Approximate values from a learned model for real and hypothetical materials (not first-principles results)

Calculations on rhombohedral Sc12Ta5Nb18Mo5 (space group R3m) with ML-r²SCAN yield a plasma frequency ω_p of 2.70 eV.

With ML-r²SCAN+rVV10 with HSE06 band edges, we obtain for monolayer PdSe2 on Pt(111) (remark: this method failed a lab check) an E_c − E_F at the interface of 1.05 eV.

With ML-r²SCAN, we obtain for ThRh2Zn (space group P4/mmm) a G-modulus of 40.6 GPa.

Calculations on tetragonal In2Ni2Ge (space group P4/mbm) with ML-r²SCAN yield a plasma frequency ω_p of 5.29 eV.

Calculations on the Hf/AlN(10-10) interface with ML-r²SCAN yield an interface energy per unit area of 0.70 J m⁻².

With ML-r²SCAN with HSE06 band edges, we obtain for Zr3Au on InAlP2(001) (remark: this method failed a lab check) an E_c − E_F at the interface of 0.91 eV.

Calculations on BaNiSn3 (space group I4mm) with ML-PBEsol with spin–orbit coupling yield a resistivity ρ at 300 K of 21.0 μΩ cm.

Calculations on Sc2PoS2 (space group Immm) with ML-r²SCAN+rVV10 yield an incompressibility of 56 GPa.

With ML-r²SCAN+rVV10, we obtain for Si-W-Ta-O-N glass (cation ratio Si:W:Ta = 79:15:6, N/(N+O) = 0.72) (remark: a learned potential made the glass) a gravimetric density of 4.49 g/cc.

With ML-r²SCAN with HSE06 band edges, we obtain for the VGe2/3C-SiC(100) interface (remark: this method failed a lab check) an E_c − E_F at the interface of 0.43 eV.

With ML-r²SCAN+rVV10, we obtain for Pm-3m HoRh(100)/Fd-3m MgAl2O4(100) (remark: this method failed a lab check) a work of separation per unit area of 2.77 J m⁻².

Calculations on the tetragonal Ti2Si3 (121) surface (space group P4/m) with ML-r²SCAN yield an E_ads of CO (r2SCAN) of -1.63 eV.

Calculations on P3121 BeF2(10-11) on P-3m1 Pr2O3(01-11) with ML-r²SCAN+rVV10 with HSE06 band edges (remark: 4f levels left out) yield a barrier height for holes going from BeF2 to Pr2O3 of -4.67 eV.

Calculations on orthorhombic stannous fluoride (SnF2) (space group P212121) with ML-r²SCAN yield a high-frequency dielectric constant of 3.23.

Calculations on the triclinic Bi2Te2Se (01-1) surface (space group P-1) with ML-r²SCAN+rVV10 yield an ionization potential (IP) of 5.23 eV.

With ML-HSE, we obtain for trigonal RbPbLaCl6 (space group P-31c) an estimated bandgap energy of 5.64 eV.